Sc2MgRh4Al3 (space group Pm); ML-r2SCAN; bulk modulus B: 132 GPa